Machine-learning estimates for real and hypothetical materials (not first-principles results).

formula, symmetry, system, theory, remark, result
dibismuth trimolybdenum dodecaoxide, Pba2, nitrogen dopant on an oxygen site (NO), ML-DFT-HSE06, further charges may be stable, transition level above valence band (+1/0) 0.97 eV
CeZr2Mn2Ru4O18, I-42m, -, ML-r²SCAN+U, -, energy of formation -2.17 eV/atom
"Y5Sn3/Si(111) interface, with segregated Mo", -, -, ML-r²SCAN with HSE06 band edges, this method failed a lab check, electron barrier 0.30 eV
Sr2CaP2N2, P2_1/m, (20-1)-oriented surface, ML-DFT-r2SCAN, -, surface energy 0.65 J/m2
La4O5F2, P2_1, (10-1)-oriented surface, ML-DFT-r2SCAN, -, ionization energy 4.91 eV
tungsten chromium oxide (WCrO6), P2_1/c, "neutral vacant oxygen site (VO), O-rich regime", ML-DFT-r2SCAN, -, defect formation energy 1.99 eV
rubidium chromium oxide (Rb2CrO3), C2/c, (021)-oriented surface, ML-DFT-r2SCAN, -, ionization energy 1.96 eV
CeFe2Al8, Pbam, "Al and Fe on each other's sites, charge: 0", ML-DFT-r2SCAN, -, energy to exchange two nearby atoms 1.64 eV